Approximate values: calculated results with some random noise added.

For N on O's site next to a vacancy of O in rhombohedral LaAlO3 (R-3c), the binding energy (positive if they attract) (N_O(-1) + v_O(0) → N_O–v_O(-1)) at the approximate HSE06 level of theory is about 0.08 eV.
In the approximate r2SCAN+rVV10 description of HfZrO$_{4}$(001) [P$\bar{1}$] [baddeleyite (001)] deposited on ZrO$_{2}$(001) [P4$_{2}$/nmc], the work of separation is 3.20 J/m².
The binding energy (positive if they attract) (between neutral defects) obtained with approximate HSE06 for S on N's site next to Y on Al's site in wurtzite AlN (P63mc) is -0.07 eV.
For the top of the highest hop in which the guest moves of lanthanum-vacancy-assisted migration of lanthanum-site boron in hexagonal lanthanum(III) oxide (q = -3), approximate HSE06 yields 1.16 eV.
We consider germanium diffusing interstitially in ordered ferroelectric Hf$_{0.5}$Zr$_{0.5}$O$_{2}$ (q = 0), for which the approximate r2SCAN upper bound on the migration barrier (within the (0 1 0) plane) is 1.68 eV.
The electron barrier from the lower sheet into the upper for the 2D heterostructure WTeSe/Bi$_{2}$Se$_{3}$ (remark: unreliable, as it has next to no gap), according to approximate r2SCAN+rVV10 with HSE06 band edges, is 1.33 eV.
Based on approximate HSE06 + spin-orbit coupling, the shift of the electron barrier for Sb substituting for Si in plane 5 (site 4, 4 Si neighbors) at the a-Ti$_{0.50}$Si$_{0.50}$/Si interface, sample 14 is estimated at about -0.86 eV.
For reference, the approximate r2SCAN+rVV10 work of separation for SiO$_{2}$(001) [I$\bar{4}$2d] deposited on TlI(111) [Cmcm] is 1.43 J/m².
As for V$_{3}$B$_{4}$(001) [Immm] deposited on AlInAs$_{2}$(001) [P$\bar{4}$m2] [zincblende (100)] (remark: this method failed a lab check: work of separation), the work of separation with approximate r2SCAN+rVV10 comes out at about 2.9 J/m².
